Learned estimates of DFT results for possibly hypothetical materials (not calculations):

According to ML-r²SCAN+rVV10 shifted to the HSE06 gap, Sr$_6$ZrSe$_8$ [Fm-3m, No. 225] has a refractive index at long wavelengths of 2.25.

At the ML-DFT-r2SCAN level, Rb$_2$Na$_5$B$_7$O$_{14}$ [Ama2, No. 40] shows a cohesive energy of 5.68 eV/atom.